Rough figures, taken from calculations and perturbed at random

[approximate HSE06] 4H-SiC, complex of a vacancy left by a missing Si atom and Ge occupying one Si site at nearest-neighbour separation (remark: Ge_Si–v_Si can rearrange into a lower defect; v_Si(-4) may not be converged; v_Si can rearrange into a lower defect): binding energy (positive if they attract) (Fermi level at the conduction band's bottom) = 0.39 eV
[approximate HSE06] monoclinic HfO2 (P21/c), nearest-neighbor pair of Sc replacing a Hf atom and an Al_Hf substitution (remark: the host may rearrange around Al_Hf–Sc_Hf(0)): neutral complex dissociation energy = 1.7 eV
[approximate HSE06] wurtzite GaN, substitutional Sn on the Ga site as a nearest neighbour of one P atom in place of a host N atom: complex binding energy with E_F at the conduction band's bottom = -0.09 eV
[approximate HSE06] α-Al2O3 (R-3c), V_Al vacancy beside substitutional C on the Al sublattice (remark: v_Al(+2) can rearrange into a lower defect; the host may rearrange around v_Al(+2); v_Al can rearrange into a lower defect): complex binding energy for total charge +3 = 0.68 eV